Surrogate-model predictions

Compound & Method & Remark & Interfacial work of separation [J m⁻²] \\
\hline
Fd-3m ZrMo2(110) on F-43m GaP(110) & surrogate r²SCAN+rVV10 & this method failed a lab check: work of separation & 3.46 \\
Nb5B6 (010)/Nb3B2 (100) interface & surrogate r²SCAN+rVV10 & - & 5.65 \\
YIr2 (111)/niobium (110) interface & surrogate r²SCAN+rVV10 & - & 3.98 \\
yttrium dihydride (110)/magnesium titanate (01-12) interface & surrogate r²SCAN+rVV10 & this method failed a lab check: work of separation & 1.7 \\
MgCu2 (110)/beryllium silicon nitride (010) interface & surrogate r²SCAN+rVV10 & this method failed a lab check: work of separation & 1.9 \\
Sr(111) on BaO(001) (rock salt structure) & surrogate r²SCAN+rVV10 & this method failed a lab check: a work of adhesion's change between two substrates & 0.66 \\
platinum (001)–dinickel silicide (101) (Co2Si type) interface & surrogate r²SCAN+rVV10 & this method has passed no lab check, and failed one on pairs that react & 4.49 \\
cobalt distannide (101)/gold (111) interface & surrogate r²SCAN+rVV10 & - & 1.78 \\